Estimated by a model fitted to DFT

the bcc V(110)/AlB2-type YSi2(10-10) interface was studied in estimated r2SCAN+rVV10, where its W_sep equals 3.9 J/m^2.